Neural-network predictions for possibly hypothetical materials (not calculations)

| compound | space group | theory | specific surface energy [J/m²] |
|---|---|---|---|
| Ni3Pt5P3(103) surface | I41md | ML-DFT-r2SCAN | 1.38 |